1. Ca$_2$O$_8$W$_3$ (No. 8): ML-r2SCAN+U VB1–VB2 splitting 0.304 eV
2. Al$_2$Cl$_8$InK (No. 148): ML-r2SCAN+rVV10 VB1–VB2 splitting 1.088 eV
3. ClF$_5$SnTl$_2$ (No. 107): ML-r2SCAN+rVV10 VB1–VB2 splitting 0.028 eV
4. Ge$_4$InLu$_3$O$_{14}$ (No. 166): ML-DFT-r2SCAN VB1–VB2 splitting 0.000 eV
5. CeAs$_2$O$_6$F$_2$ (P1): ML-r2SCAN+rVV10 VB1–VB2 splitting 0.153 eV
6. AuH$_4$Li$_6$NO (No. 14): ML-r2SCAN+rVV10 VB1–VB2 splitting 0.008 eV
7. C13H16Br4O4S (P-1): ML-r2SCAN+rVV10 VB1–VB2 splitting 0.036 eV
8. H$_6$KLiZr (No. 163): ML-r2SCAN+rVV10 VB1–VB2 splitting 0.018 eV
9. Mo$_3$S$_2$Se$_4$ (No. 156): ML-r2SCAN+rVV10 VB1–VB2 splitting 0.118 eV
10. CdLi$_2$O$_2$ (No. 164): ML-DFT-r2SCAN VB1–VB2 splitting 0.009 eV
11. Bi$_3$O$_{17}$Sc$_3$Y$_2$Zn$_2$ (No. 7): ML-DFT-r2SCAN VB1–VB2 splitting 0.004 eV
12. TaH$_6$C$_2$O$_2$Br$_3$ (No. 2): ML-r2SCAN+rVV10 VB1–VB2 splitting 0.010 eV
13. CsH$_3$Mn (No. 194): ML-DFT-r2SCAN VB1–VB2 splitting 0.013 eV
14. CsF$_6$MgTl (No. 74): ML-DFT-r2SCAN VB1–VB2 splitting 0.012 eV
15. Cs$_3$LiO$_7$P$_2$ (No. 20): ML-DFT-r2SCAN VB1–VB2 splitting 0.001 eV
16. Cs$_2$KSbSe$_4$ (No. 121): ML-r2SCAN+rVV10 VB1–VB2 splitting 0.003 eV
17. Cd$_3$I$_8$Na$_2$ (No. 12): ML-r2SCAN+rVV10 VB1–VB2 splitting 0.006 eV
18. FrAtH$_{12}$C$_5$NCl$_3$ (No. 160): ML-r2SCAN+rVV10 VB1–VB2 splitting 0.010 eV
19. C$_{12}$H$_{10}$Br$_3$NO$_3$S (No. 11): ML-r2SCAN+rVV10 VB1–VB2 splitting 0.003 eV
20. Na2HfF6 (I41md): ML-DFT-r2SCAN VB1–VB2 splitting 0.004 eV
21. MoO$_6$Rb$_2$Zn$_2$ (No. 12): ML-DFT-r2SCAN VB1–VB2 splitting 0.074 eV
22. Cl$_2$F$_4$K$_2$Pd (No. 139): ML-DFT-r2SCAN VB1–VB2 splitting 0.018 eV
23. ErZr$_2$F$_{11}$ (Ibam): ML-DFT-r2SCAN VB1–VB2 splitting 0.000 eV
24. ZnSi(PO4)2 (C2/m): ML-DFT-r2SCAN VB1–VB2 splitting 0.467 eV
25. Rb2Zn3Te4 (Fddd): ML-DFT-r2SCAN VB1–VB2 splitting 0.003 eV
26. AlLi$_3$O$_8$P$_2$ (No. 12): ML-DFT-r2SCAN VB1–VB2 splitting 0.270 eV
27. Rb2KGaAs2 (P-1): ML-r2SCAN+rVV10 VB1–VB2 splitting 0.048 eV
28. B$_{21}$H$_{12}$ (No. 161): ML-r2SCAN+rVV10 VB1–VB2 splitting 0.000 eV
29. C2H6BaO6 (Pbca): ML-r2SCAN+rVV10 VB1–VB2 splitting 0.000 eV
30. GaO$_{24}$Rb$_6$Sc$_{13}$ (No. 111): ML-DFT-r2SCAN VB1–VB2 splitting 0.001 eV
31. As$_6$BaCa$_8$ (No. 148): ML-r2SCAN+rVV10 VB1–VB2 splitting 0.406 eV
32. C6H6SNBr (P21): ML-r2SCAN+rVV10 VB1–VB2 splitting 0.001 eV